crystal; symmetry; case; method; result
(001)-oriented YNiRu₂C surface; #123; -; ML-r²SCAN; meta-GGA (r2SCAN) adsorption energy for *Cl -2.62 eV
(111̄)-oriented W₄O₅(PO₄)₄ surface; #1; -; ML-r²SCAN; meta-GGA (r2SCAN) adsorption energy for *H -0.95 eV
Ca2Fe2O5; Fmmm; (111) surface; an ML model of the study of adsorption in HSE06 (starting from r2SCAN's structures); HSE06 adsorption energy of CO -0.80 eV
(100)-oriented HfNbSn surface; #139; -; ML-r²SCAN; meta-GGA (r2SCAN) adsorption energy for *Cl -2.93 eV
FeIrCe; Pnma; (210) surface; ML-RPBE; E_ads(C) from RPBE 2.15 eV
(011̄5)-oriented LaSc₂Ni₉Au₆ surface; #146; -; ML-r²SCAN; meta-GGA (r2SCAN) adsorption energy for *H -0.75 eV
(031)-oriented Hf₄Re₃Al surface; #47; -; ML-RPBE; E_ads(H) from RPBE -1.05 eV
(100)-oriented Ca₄Ir₆S₁₉ surface; #197; -; ML-r²SCAN; meta-GGA (r2SCAN) adsorption energy for *H -0.84 eV
(210)-oriented Li₅V₄N₈ surface; #3; -; ML-BEEF-vdW, on RPBE's structures; adsorption energy ΔE_H calculated with the BEEF-vdW functional -0.80 eV
Ta6Ga4BC4; Pm; (20-1) surface; an ML model of the study of adsorption in HSE06 (starting from r2SCAN's structures); HSE06 adsorption energy of CO -1.33 eV
TaV3O10; P-4m2; (001) surface; an ML model of the study of adsorption in HSE06 (starting from r2SCAN+rVV10's structures); DFT-HSE06 adsorption energy of atomic hydrogen -1.01 eV
Ta13Ge3BMo; P-6; (21-30) surface; ML-r²SCAN; meta-GGA (r2SCAN) adsorption energy for *H -1.22 eV
MoZr; P4/mmm; (101) surface; ML-RPBE; E_ads(H) from RPBE -0.90 eV
(210)-oriented ZrPtAl surface; #62; -; an ML model of the study of adsorption in HSE06+D4 (starting from r2SCAN's structures); adsorption energy E_ads of NH₃ calculated using HSE06 with the D4 dispersion correction -1.41 eV
(101̄7)-oriented NdPt₄As₂ surface; #166; -; ML-r²SCAN; meta-GGA (r2SCAN) adsorption energy for *F -1.16 eV
(100)-oriented Pt₃SnO₈ surface; #10; -; an ML model of the study of adsorption in HSE06 (starting from r2SCAN's structures); DFT-HSE06 adsorption energy of atomic hydrogen -1.44 eV
(001)-oriented CaZrAl₂Ni₂Ge₄ surface; #38; -; an ML model of the study of adsorption in HSE06 (starting from r2SCAN's structures); DFT-HSE06 adsorption energy of atomic oxygen -0.66 eV
(100)-oriented MgBa₁₀Ni₇ surface; #12; -; an ML model of the study of adsorption in HSE06+D4 (starting from r2SCAN's structures); adsorption energy ΔE_N calculated with HSE06+D4 -0.87 eV
Ta3FeB7; Cmcm; (113) surface; ML-RPBE; E_ads(N) from RPBE -0.93 eV
LaCu2GaP; I4mm; (103) surface; ML-RPBE; E_ads(S) from RPBE -1.57 eV
Mg3Al2Ge3O12; Ia-3d; (110) surface; ML-r²SCAN; meta-GGA (r2SCAN) adsorption energy for *F -0.35 eV
(0001)-oriented Zr₂CoNi₃C₄N₄ surface; #194; -; ML-r²SCAN; meta-GGA (r2SCAN) adsorption energy for *Cl -0.86 eV
Ni7OsO8; Fmm2; (201) surface; ML-RPBE; E_ads(H) from RPBE -0.63 eV
(101)-oriented CoAs surface; #62; -; ML-RPBE; E_ads(H) from RPBE -0.02 eV
(011̄2)-oriented ScYN₂ surface; #166; -; ML-r²SCAN; meta-GGA (r2SCAN) adsorption energy for *H -0.51 eV
(011̄3)-oriented Hf₂₄Fe₄Co₉Ge₂₇ surface; #156; -; ML-r²SCAN; meta-GGA (r2SCAN) adsorption energy for *N -2.07 eV
(201)-oriented Ca₄SiP₄ surface; #137; -; an ML model of the study of adsorption in HSE06 (starting from r2SCAN's structures); DFT-HSE06 adsorption energy of atomic sulfur -1.11 eV
CdCN2; Pmc21; (010) surface; an ML model of the study of adsorption in HSE06 (starting from r2SCAN's structures); DFT-HSE06 adsorption energy of atomic fluorine 1.32 eV
(001)-oriented La₂Mo₅Zn₅ surface; #47; -; ML-RPBE; RPBE adsorption energy of OOH 2.00 eV
(101)-oriented GaHg surface; #123; -; an ML model of the study of adsorption in HSE06 (starting from r2SCAN's structures); DFT-HSE06 adsorption energy of atomic oxygen 0.75 eV
(022̄1)-oriented Ag₂Au₄Ga surface; #12; -; ML-r²SCAN; meta-GGA (r2SCAN) adsorption energy for *H 0.10 eV
(0001)-oriented La₂AgSc₃ surface; #166; -; an ML model of the study of adsorption in HSE06+D4 (starting from r2SCAN's structures); adsorption energy E_ads of OH calculated using HSE06 with the D4 dispersion correction -2.52 eV